Properties predicted by machine learning

crystal & space group & case & method & remark & result \\
\hline
Ga$_4$HfN$_5$ & I4/m & neutral N vacancy, N-rich chemical potentials & ML-r2SCAN & - & ΔE$_f$ 1.51 eV \\
amorphous ZnO-B$_2$O$_3$ (molar ratio 91.3:8.7) & - & - & ML-r2SCAN with HSE06's shift & a learned potential made the glass; this method failed a lab check & estimated Tauc gap energy E$_T$ 2.64 eV \\
Fm-3m LiI(110)/P-3m1 SnSe$_2$(0001) interface & - & - & ML-r2SCAN+rVV10 with HSE06 band edges & - & valence band offset of LiI with respect to SnSe$_2$ 0.12 eV \\
ML WS$_2$/Ni(100) & - & - & ML-r2SCAN+rVV10 with HSE06 band edges & this method failed a lab check & Schottky barrier height for electrons 0.86 eV \\